Surrogate-model predictions for materials that may not exist (not first-principles results).

| formula | space group | functional | bulk modulus [GPa] |
|---|---|---|---|
| TiW$_3$N | #129 | ML-r²SCAN | 302 |
| Fr2K7Ag2Pd3F19 | I-4 | ML-r²SCAN | 37 |